Machine-learning estimates, not calculations

According to estimated hybrid DFT (HSE06), Ta on the Hf site paired with the vanadium interstitial in ferroelectric orthorhombic hafnium(IV) oxide (remark: shallow levels aren't counted) has a (2-/-) thermodynamic transition level above the valence band edge of 5.04 eV.

At the ML-predicted hybrid DFT (HSE06) level, the (S_C + Mn_i) complex in 4H-carborundum (remark: shallow levels aren't counted) shows a (3+/4+) thermodynamic transition level above the valence band edge of 0.03 eV.